Estimates from a network trained on simulations (not simulated directly):

Crystal	Space group	Method	Remark	Result
junction between Ga$_{0.125}$Al$_{0.875}$Sb and InP$_{0.0625}$As$_{0.9375}$ on a (001) InP substrate	-	ML-HSE06 with spin–orbit coupling	this method failed a lab check	VBO (Al$_{0.875}$Ga$_{0.125}$Sb − InAs$_{0.9375}$P$_{0.0625}$) 0.41 eV
Cu-Sn compound Cu$_{15}$Sn$_4$	I$\bar{4}$3d, no. 220	ML-r2SCAN meta-GGA	-	shear modulus G 45.8 GPa
crystalline HfTaC2 on amorphous ZrO2	-	ML-r2SCAN meta-GGA	a learned potential made the glass; this method failed a lab check	effective workfunction Φ$_{eff}$ 3.83 eV
MnVCl6	P1	ML-r2SCAN+U+rVV10	-	electron effective mass 5.0 m_0